Calculated results with some random noise added

Calculations on Ge on Si's site next to interstitial F in diamond cubic Si (Fd-3m) with approximate HSE06 hybrid DFT yield a transition level above valence band (+1/-1) of 1.53 eV. With approximate HSE06 hybrid DFT, we obtain for the oxygen–carbon complex (O_i–C_Al) in alpha-aluminum oxide (remark: some electrons of C_Al–O_i(-5) may be the host's own; C_Al–O_i(-5) may not be converged; C_Al–O_i(-7) is lower with its parts further apart; the host may rearrange around C_Al–O_i(-7); some electrons of C_Al–O_i(-7) may be the host's own; C_Al–O_i(-7) may not be converged) a transition level above valence band (-5/-7) of 8 eV. Calculations on the lithium–lithium complex (Li_Ga–Li_Ga) in β-gallium(III) oxide with approximate HSE06 hybrid DFT (remark: Li_Ga–Li_Ga(-4) may not be converged) yield a transition level above valence band (-3/-4) of 2.43 eV. With approximate HSE06 hybrid DFT, we obtain for Ge on C's site next to Ge on C's site in C (Fd-3m) a transition level above valence band (+1/0) of 0.7 eV. Calculations on the vacancy–sulfur complex (V_Si–S_C) in 4H-silicon carbide (P6_3mc) with approximate HSE06 hybrid DFT (remark: S_C–v_Si can rearrange into a lower defect) yield a transition level above valence band (0/-1) of 1.5 eV. With approximate HSE06 hybrid DFT, we obtain for C on O's site next to La on Hf's site in monoclinic HfO2 (P21/c) a transition level above valence band (-2/-3) of 4.04 eV. Calculations on the gallium–carbon complex (Ga_i–C_N) in hexagonal gallium(III) nitride with approximate HSE06 hybrid DFT yield a transition level above valence band (+2/0) of 2.32 eV. With approximate HSE06 hybrid DFT, we obtain for the zinc–cadmium complex (Zn_Ga–Cd_Ga) in zinc-blende gallium(III) phosphide a transition level above valence band (-1/-2) of 0.55 eV.